Throughout this document, values are a machine-learned model's estimates of what the named functional would produce, not calculations or measurements. Some random noise has been added.

The surrogate HSE06 result for the trap binding energy (last interstitial only, all species neutral, positive if trapped) of the W interstitial held at a cluster of two Al substituted next to a vacancy in Si is about 3.0 eV.
When the CaGe/Ge(001) interface with a single P atom replacing Ge (remark: an idealized interface) is treated with surrogate r2SCAN, the interface segregation energy is -1.4 eV.
For the pair binding strength (energy by which the neutral pair lies below its separate neutral constituents) of the 1NN complex of an interstitial vanadium atom with an interstitial H atom in In2O3 (Ia-3), surrogate HSE06 yields 0.6 eV.
The surrogate r2SCAN number for the relaxed separation work of the Pd(111)/A-type sesquioxide-type La2O3(0001) interface with N at a dose of 1.3e15 cm^-2 (remark: not checked against measurements) is 0.1 J/m².
[surrogate HSE06] The pair binding energy (energy of the isolated neutral defects minus that of the neutral pair) for the first-neighbour pair formed by an interstitial vanadium atom and an interstitial Na atom in SiGe is about 0.7 eV.
For reference, the surrogate r2SCAN interfacial segregation energy for a single vanadium interstitial at the interface of Si(001) with an overlayer of Ga (α-gallium) (remark: an idealized interface) is about -1.7 eV.
Question: For a defect pair in Si (Fd-3m) with a substitutional Bi atom next to the W_Si substitutional defect, what is the pair binding energy (energy of the isolated neutral defects minus that of the neutral pair) in surrogate HSE06? Answer: 1.74 eV.
The defect-pair binding energy (all species neutral, positive for attraction) that surrogate HSE06 assigns to germanium containing a substitutional N atom and the Al_i defect as nearest neighbours is about 3.47 eV.
Based on surrogate r2SCAN, the impurity-modified work of separation for RuAl(110) bonded to rock salt-type VC(110) with 5.5e14 S atoms per square centimetre in between (remark: not checked against measurements) is estimated at about 1.2 J/m².
